Q: What does ML-HSE06 give for Sr(PF₆)₂ (space group P1̄, #2)?
A: The electronic contribution to the dielectric constant is 1.92.

Task: estimate the ML-r2SCAN and r2SCAN+rVV10 result for As₃NpO₄(OH)₂·6H₂O (space group C2/c, #15).
Answer: electronic contribution to the dielectric constant 2.87

Task: estimate the ML-HSE06 result for NaFePO₄ (space group Pnma, #62).
Answer: electronic contribution to the dielectric constant 2.81

Q: What does ML-r2SCAN give for Al₇SbTe₁₆O₄₄ (space group P1, #1)?
A: The electronic contribution to the dielectric constant is 4.16.

Task: estimate the ML-HSE06 result for Ca₃AlP₃ (space group Cmce, #64).
Answer: electronic contribution to the dielectric constant 7.09

Task: estimate the ML-r2SCAN result for K₂BeCd₂SiAs₄ (space group P2₁, #4).
Answer: electronic contribution to the dielectric constant 8.2

Task: estimate the ML-HSE06 result for Pb₅S₂F₆ (space group C2/m, #12).
Answer: electronic contribution to the dielectric constant 5.15

Task: estimate the ML-HSE06 result for MnGa₂Se₃S (space group P1, #1).
Answer: electronic contribution to the dielectric constant 5.92

Task: estimate the ML-r2SCAN result for C₁₈H₃₄CoN₄O₁₄ (space group P1̄, #2).
Answer: electronic contribution to the dielectric constant 2.71

Q: What does ML-r2SCAN give for BaS₃O₉ (space group P2₁, #4)?
A: The electronic contribution to the dielectric constant is 2.50.

Q: What does ML-HSE06 give for Ca3CdFe2(CO3)6 (space group P21/m)?
A: The electronic contribution to the dielectric constant is 2.81.

Q: What does ML-r2SCAN+U and HSE06 give for SnMnTi₂O₆ (space group R3, #146)?
A: The electronic contribution to the dielectric constant is 5.83.

Q: What does ML-r2SCANh give for SrZnIn4Ge2N8 (space group P-4)?
A: The electronic contribution to the dielectric constant is 6.11.

Task: estimate the ML-r2SCAN and r2SCAN+rVV10 result for CuNi₄O₅ (space group C2/m, #12).
Answer: electronic contribution to the dielectric constant 6.23

Q: What does ML-r2SCAN give for CsGaUO₂(PO₄)₂ (space group P1̄, #2)?
A: The electronic contribution to the dielectric constant is 2.68.

Q: What does ML-PBE0 give for CsPbLaF₆ (space group I4mm, #107)?
A: The electronic contribution to the dielectric constant is 2.39.

Q: What does ML-r2SCAN give for Sc7Al7Si2TeO28 (space group P1)?
A: The electronic contribution to the dielectric constant from r2SCAN is 3.73.

Q: What does ML-r2SCAN and r2SCAN+rVV10 give for C₄H₁₆In₂N₂S₇Sb₂ (space group C2/c, #15)?
A: The electronic contribution to the dielectric constant is 4.21.

Q: What does ML-r2SCAN give for KScO₂ (space group R3̄m, #166)?
A: The electronic contribution to the dielectric constant is 3.62.

Task: estimate the ML-r2SCAN result for Rb₂NaAl₃O₆ (space group Pnma, #62).
Answer: electronic contribution to the dielectric constant 2.61

Task: estimate the ML-HSE06 result for TiAl₂BiAs₃O₁₄ (space group P1̄, #2).
Answer: electronic contribution to the dielectric constant 3.81

Task: estimate the ML-r2SCAN result for ZnRhF5 (space group C2/c).
Answer: electronic contribution to the dielectric constant from r2SCAN 3.07

Q: What does ML-r2SCANh give for LaAlO3 (space group R-3c)?
A: The electronic contribution to the dielectric constant is 4.20.

Q: What does ML-r2SCAN and HSE06 give for Sr2GaRhO5 (space group C2)?
A: The electronic contribution to the dielectric constant is 4.22.

Q: What does ML-HSE06 give for Ag₃VTe₂S₂ (space group Cmm2, #35)?
A: The electronic contribution to the dielectric constant is 6.23.

Task: estimate the ML-HSE06 result for La₂Mo₃O₁₂ (space group Pbcn, #60).
Answer: electronic contribution to the dielectric constant 2.79

Q: What does ML-r2SCAN give for KVS₂ (space group P6₃, #173)?
A: The electronic contribution to the dielectric constant from r2SCAN is 6.72.

Q: What does ML-r2SCAN give for P4Te3S3 (space group Pmc21)?
A: The electronic contribution to the dielectric constant from r2SCAN is 18.8.

Task: estimate the ML-r2SCAN result for Na₃ZrPa₃Ti₂O₁₅ (space group P2₁/c, #14).
Answer: electronic contribution to the dielectric constant 4.65

Q: What does ML-r2SCAN and r2SCAN+rVV10 give for Cs2Sb4S7 (space group P21/c)?
A: The electronic contribution to the dielectric constant is 6.73.

Task: estimate the ML-HSE06, on the structure from r2SCAN result for GdCrN₃ (space group Pna2₁, #33).
Answer: electronic contribution to the dielectric constant 9.9

Q: What does ML-HSE06 give for Ba₄PdTaO₈ (space group Cmmm, #65)?
A: The electronic contribution to the dielectric constant is 4.63.